Machine-learning estimates, not calculations

With ML-predicted HSE06, we obtain for the Be_Ga-Mn_i complex in wurtzite GaN (remark: shallow levels aren't counted) a transition level above valence band (+2/+1) of 1.4 eV.

Calculations on the nearest-neighbour configuration of Mg at a site normally held by Hf and a single O interstitial in monoclinic HfO2 with ML-estimated HSE06 (remark: shallow levels aren't counted) yield a thermodynamic charge transition level (0/-2) from the valence band of 1.73 eV.

With estimated HSE06, we obtain for a complex of Ge on the Al site and interstitial K in zinc-blende AlAs (remark: shallow levels aren't counted) a +2/0 thermodynamic level (from VBM) of 1.88 eV.

With ML-predicted HSE06, we obtain for Pt on C's site next to interstitial Cl in 4H-SiC in P63mc (remark: shallow levels aren't counted) a transition level above valence band (+2/+1) of 0.89 eV.